Estimates from a network trained on simulations for materials that may not exist:

| Formula | Space group | System | Theory | Remark | Result |
|---|---|---|---|---|---|
| α-Ti<sub>3</sub>SiC<sub>2</sub>(0001) on a β-Zr<sub>2</sub>N<sub>2</sub>S(10-10) substrate, lattice match 2 | - | - | ML-r2SCAN+rVV10 with HSE06 band edges | this method failed a lab check | n-type Schottky barrier -0.07 eV |
| orthorhombic Ba<sub>4</sub>Mn<sub>3</sub>Fe<sub>2</sub>Mo<sub>2</sub>O<sub>19</sub> | Cmce | - | ML-r2SCAN+U | - | electron effective mass 5.9 m_e |
| monoclinic K<sub>2</sub>Rb<sub>4</sub>ZnSbBr<sub>11</sub> | P2<sub>1</sub>/c | - | ML-r2SCAN+rVV10 | - | modulus of elasticity in shear 7.3 GPa |
| Ni2V3O8 | C2/m | V and Ni on each other's sites, charge: 0 | ML-r2SCAN+U | - | defect formation energy E<sub>form</sub> of a closely spaced antisite pair 1.22 eV |
| orthorhombic Ca<sub>2</sub>MnAs<sub>2</sub> | Ibam | - | ML-r²SCAN | - | ion-clamped dielectric constant (r²SCAN) 8.7 |
| SrHf0.25Sn0.75O3/LaScO3 on SrTiO3(001) | - | - | an ML model of a dielectric-dependent hybrid with spin–orbit coupling | this method failed a lab check | electron barrier from SrHf<sub>0.25</sub>Sn<sub>0.75</sub>O<sub>3</sub> into LaScO<sub>3</sub> 1.30 eV |
| a-HfO<sub>2</sub>–crystalline CrN interface, interfacial oxygen 4.5 nm⁻² | - | - | ML-r²SCAN | a learned potential made the glass; this method failed a lab check | effective work function 5.21 eV |
| tetragonal TaGa<sub>2</sub> | I4<sub>1</sub>/amd | V<sub>Ta</sub><sup>0</sup> center, at the Ta-rich extreme | ML-r²SCAN | - | formation energy E<sub>f</sub> 0.57 eV |
| tetragonal Mg<sub>2</sub>O<sub>2</sub>SnSi(113) slab | P-4m2 | - | ML-r2SCAN+rVV10 | - | electron work function 3.86 eV |
| Cu2Ga2SeS3 | C2 | Cr on Cu's site | ML-DD-RSH-CAM | further charges may be stable | (0/1+) charge transition level above the VBM 1.53 eV |
| orthorhombic BaCu<sub>2</sub>GeS<sub>4</sub> | Cmc2<sub>1</sub> | Ga<sub>Ge</sub> center | ML-r2SCAN with HSE06 band edges | further charges may be stable | (1-/0) charge transition level above the VBM 0.17 eV |
| trigonal LaYNi<sub>2</sub>Si<sub>2</sub>(10-13) slab | P-3m1 | - | ML-r2SCAN+rVV10 | - | E<sub>surf</sub> 1.53 J/m2 |
| rhombohedral Sc<sub>2</sub>(CN<sub>2</sub>)<sub>3</sub> | R-3c | N<sub>Sc</sub> center | ML-r2SCAN with HSE06 band edges | further charges may be stable | (1-/0) charge transition level above the VBM 2.24 eV |
| LaLu<sub>0.75</sub>Al<sub>0.25</sub>O<sub>3</sub>–Y<sub>0.5</sub>La<sub>0.5</sub>ScO<sub>3</sub> heterointerface, (001) orientation, at the in-plane lattice constant of BaTi<sub>0.25</sub>Ge<sub>0.75</sub>O<sub>3</sub> | - | - | an ML model of a dielectric-dependent hybrid with spin–orbit coupling | this method failed a lab check | hole barrier from LaAl<sub>0.25</sub>Lu<sub>0.75</sub>O<sub>3</sub> into La<sub>0.5</sub>Y<sub>0.5</sub>ScO<sub>3</sub> 0.48 eV |
| TiGaMoAsO9 | P3 | - | ML-r²SCAN | - | compression modulus 66 GPa |
| triclinic SrLa<sub>3</sub>Si<sub>4</sub> | P-1 | - | ML-r2SCAN+rVV10 | - | compression modulus 64 GPa |